compound & symmetry & case & theory & remark & result \\
\hline
ScMgTm₁₅Sb₁₁ & P1̄ & - & ML-r2SCAN+rVV10 & - & ħω_p (intraband, unscreened) 2.11 eV \\
ordered Sn₀.₂₅Si₀.₇₅O₂ & Immm & V_O, in the growth that favours it most & ML-r2SCAN with HSE06 band edges & further charges may be stable & formation energy in the +2 charge state with the Fermi level at the valence band maximum -3.46 eV \\